Estimates for ideal, clean interfaces

We ran estimated r2SCAN+rVV10 on I4/m Nb4N5(001) on P21 HfZrO4(001) [ferroelectric hafnia (100)] (remark: this method failed a lab check: work of separation) and found that its work of separation is 2.22 J m-2.
When a tetragonal FePt(100)/wurtzite-derived Zn2PN3(100) stack is calculated with estimated r2SCAN+rVV10 (remark: this method failed a lab check: work of separation), the work of separation is 1.56 J m-2.
When P6/mmm ZrB2(0001) on P-6m2 MoP(10-11) is calculated with estimated r2SCAN+rVV10, the work of separation is 4.58 J m-2.
We ran estimated r2SCAN+rVV10 on a cubic BaZrO3(100)/matlockite-type CaHBr(001) stack and found that its work of separation is 0.29 J m-2.